Machine-learning estimates for known or invented materials (not first-principles results).

When Zn2PtNi3 in P63/mmc is calculated with ML-r2SCAN, the plasma frequency is 4.5 eV.
We ran ML-r2SCAN on Ag1 Al8 Cd5 Zn1 in Fmm2, #42 and found that its plasma frequency is 7.1 eV.
We ran ML-r2SCAN on As4 Ba2 Mg1 Rh3 in P$\bar{4}$m2, #115 and found that its plasma frequency is 3.7 eV.
When Al7 Au3 Tb1 in P$\bar{1}$, #2 is calculated with ML-r2SCAN, the plasma frequency is 3.9 eV.
We ran ML-r2SCAN on TiNb2Mo in F-43m and found that its plasma frequency is 6.7 eV.
We ran ML-r2SCAN on Ga1 Mn1 Ru2 Zn1 in Pca2$_{1}$, #29 and found that its plasma frequency is 3.0 eV.
We ran ML-r2SCAN on Al9 Ga12 Ge4 Sb2 Si1 Sn1 in P$\bar{1}$, #2 and found that its plasma frequency is 3.9 eV.
We ran ML-r2SCAN on Au2 Co1 Mo1 in P4/mmm, #123 and found that its plasma frequency is 5.0 eV.
We ran ML-r2SCAN on Sn2RhPdZn in Imm2 and found that its plasma frequency is 5.3 eV.
When Cu2Cr3HfSe8 in R-3m is calculated with ML-r2SCAN, the plasma frequency is 1.8 eV.
We ran ML-r2SCAN on Cd1 Ge2 Sc2 in P4/mbm, #127 and found that its plasma frequency is 2.9 eV.
We ran ML-r2SCAN on Au1 Ba1 Y1 in Amm2, #38 and found that its plasma frequency is 2.2 eV.